Properties predicted by machine learning for real and hypothetical materials (not first-principles results):

ML-RPBE run on GaLu3Se2(001) [I4/mmm, No. 139] finished: hydrogen adsorption energy calculated with the RPBE functional = 0.1 eV
an ML model of the study of adsorption in HSE06+D4 (starting from r2SCAN's structures) run on Sn5Te4 [P21212], (001) surface finished: adsorption energy E_ads of CO calculated using HSE06 with the D4 dispersion correction = -0.2 eV
an ML model of the study of adsorption in HSE06+D4 (starting from r2SCAN+rVV10's structures) run on UTh2Nd2O10(0001) [R-3m, No. 166] finished: adsorption energy E_ads of HCOO calculated using HSE06 with the D4 dispersion correction = 0.1 eV
an ML model of the study of adsorption in HSE06 (starting from r2SCAN's structures) run on Np2CN [R-3m], (0001) surface finished: ΔE_ads(CO) at the HSE06 level = -1.8 eV
an ML model of the study of adsorption in HSE06+D4 (starting from r2SCAN's structures) run on Ti3LiN4(021) [Cmmm, No. 65] finished: adsorption energy ΔE_H calculated with HSE06+D4 = -0.3 eV
an ML model of the study of adsorption in HSE06+D4 (starting from r2SCAN's structures) run on Rh3Hg9AlNbHf(11-1) [Cm, No. 8] finished: adsorption energy E_ads of CO calculated using HSE06 with the D4 dispersion correction = -1.9 eV
ML-RPBE run on Cu3AlGeS5 [P1], (11-1) surface finished: hydrogen adsorption energy calculated with the RPBE functional = -0.2 eV
an ML model of the study of adsorption in HSE06+D4 (starting from r2SCAN's structures) run on Sr3BaSi4Sb2As6(112) [I-4, No. 82] finished: adsorption energy ΔE_S calculated with HSE06+D4 = -1.3 eV